Surrogate-model predictions

Compound, Symmetry, Case, Functional, Remark, Result
beta-trisilicon tetranitride, -, Ca_Si–Vac_Si center, ML-DFT-HSE06, shallow levels aren't counted, transition level ε(-4/-5) measured down from the CBM 2.01 eV
elemental silicon, -, Cl_i–Mn_i center, ML-estimated DFT-HSE06, shallow levels aren't counted, transition level ε(+1/0) measured from the VBM 0.75 eV
indium(III) phosphide, -, Cl_P–P_i center, ML-DFT-HSE06, -, pair binding energy for (Cl_P–P_i)^{+2} formed from Cl_P^{+2} + P_i^{0} (energy released on pairing) 0.39 eV
β-Ga2O3, C2/m, As on O's site next to Cu on Ga's site, ML-estimated DFT-HSE06, -, pair binding energy for EF at midgap (energy released on pairing) 2.48 eV
cubic yttrium(III) oxide, Ia-3, "migration of the Nb interstitial, bixbyite, q=+2", ML-predicted DFT-r2SCAN, -, migration barrier 2.24 eV
2H-tungsten disulphide, -, Ge_W–Se_S center, ML-estimated DFT-HSE06, -, pair binding energy for neutral defects (energy released on pairing) -0.08 eV
monoclinic HfO2, P21/c, P on Hf's site next to Sn on Hf's site, surrogate DFT-HSE06, shallow levels aren't counted, transition level ε(+1/-1) measured from the VBM 4.03 eV
3C-carborundum, -, B_Si–Sn_Si center, surrogate DFT-HSE06, -, pair binding energy for (B_Si–Sn_Si)^{-1} formed from B_Si^{-1} + Sn_Si^{0} (energy released on pairing) 0.14 eV